crystalline MoWC2 on amorphous Al2O3 with 7 O/nm² between them by ML-r2SCAN (remark: a learned potential made the glass; this method failed a lab check) → gate electrode EWF 4.92 eV
Ba7In8PdAs16O44 (Pm) by ML-r2SCAN+U → enthalpy of formation -1.92 eV/atom
cubic LaTe(100)/tetragonal InGaP₂(100) [zincblende (110)] interface by ML-r2SCAN+rVV10 with HSE06 band edges (remark: this method failed a lab check) → n-type Schottky barrier height 0.83 eV
V₆Cr₆Ge₃Si (No. 205) by ML-PBEsol → ρ(300 K) 59 uOhm cm
melt-quenched amorphous Te₀.₅₃Ti₀.₄₂Si₀.₀₅O₂ by ML-r2SCAN with HSE06's shift (remark: a learned potential made the glass; this method failed a lab check) → predicted E_Tauc 3.64 eV
rhombohedral Al₂O₃(0001)/tetragonal TiAlN₂(001) [rock salt (100)] junction by ML-r2SCAN+rVV10 (remark: this method failed a lab check) → work of separation (WoS) 2.35 J m-2
Ba₂Mg₅In₅Ga₂ (No. 10) by ML-r2SCAN → predicted band gap 0.00 eV
SrAlSc₂Sb (No. 107) by ML-r2SCAN → modulus of elasticity in shear 28.1 GPa
La₂PbP (No. 123), neutral V_P, P-rich by ML-r2SCAN+rVV10 → formation enthalpy 3.34 eV
Sc₂RePt₃ (No. 123) by ML-r2SCAN → incompressibility 197 GPa
InGaSb₂–amorphous Ho₀.₇Hf₀.₃O₁.₆₅ interface by ML-r2SCAN with hybrid band edges (remark: a learned potential made the glass; this method failed a lab check; 4f levels left out) → conduction band discontinuity ΔEc (positive if higher in the insulator) 2.86 eV
Ni₂Pd₂Te (No. 43) by ML-r2SCAN → ρ(300 K) 42.4 uOhm cm